Formula & Space group & Functional & Result \\
\hline
La2CuSn6 & Amm2 & ML-DFT-r2SCAN & spectral reflectance R(λ) at 633 nm 60.5 % \\
rhombohedral InSe(0001)/MoO$_{3}$(100) stack & - & ML-r2SCAN+rVV10 & shortest interatomic distance across the interface 3.15 Å \\